Cu2O2Sr(10-17) surface in R-3m, no. 166 / ML-r²SCAN / E_vac − E_VBM 3.60 eV
V/O-terminated diamond(110) Schottky junction / ML-r²SCAN with HSE06 band edges (remark: this method failed a lab check) / n-type SBH 2.88 eV
Zr2Bi3Pt in I41/amd / ML-r²SCAN / elastic shear modulus 35.0 GPa
Gd5NNb3O13(100) surface in P42/n, no. 86, from the bulk band edges / ML-HSE06 / E_vac − E_VBM 3.56 eV
LiO4W in P-1, no. 2 / ML-HSE06 / estimated band gap 4.65 eV
ZrMo2O8 in C2/m, N on O's site / ML-HSE06 (remark: further charges may be stable) / transition level ε(1+/0) measured from the VBM 1.39 eV
Ca3O5Si in R3m, no. 160, absolute temperature 300 K / ML-r²SCAN / lattice contribution to thermal conductivity in the isotopically pure limit 2.90 W/m-K
β-Al1.25In0.25Ga0.5O3/β-In0.5Al1.5O3 interface, pseudomorphic on β-Ga2O3(−201) / an ML model of a dielectric-dependent hybrid+SOC (remark: this method failed a lab check) / valence-band edge of β-Al1.25In0.25Ga0.5O3 above that of β-Al1.5In0.5O3 -0.09 eV
Sb(0001) in contact with β-YF3-structured YF3(010) / ML-r²SCAN+rVV10 (remark: this method failed a lab check) / ideal work of separation (W_sep) 0.21 J/m²
F6SnZn(10-11) surface in R-3, no. 148, from the bulk band edges / ML-HSE06 / E_vac − E_VBM 11.73 eV
fluorite O2Pu, neutral V(O), O-rich limit / ML-r²SCAN / energy of formation 4.69 eV
RbCdNiAgF6 in P21/c / ML-r²SCAN+U / CBM effective mass 0.54 m0
F30Ni2Sn10Zn3 in C2/c, no. 15 / ML-HSE06 / clamped-ion dielectric permittivity ε(∞) 2.97
Ca3Ge4In12La3Pt20Y2 in Amm2, no. 38 / ML-r²SCAN / ω_p 3.22 eV
amorphous Nb73Ta27 oxide / ML-r²SCAN+rVV10 (remark: a learned potential made the glass) / Young modulus 70 GPa
MoIr3 on AlSb(001) / ML-r²SCAN with HSE06 band edges (remark: this method failed a lab check) / n-type SBH 1.05 eV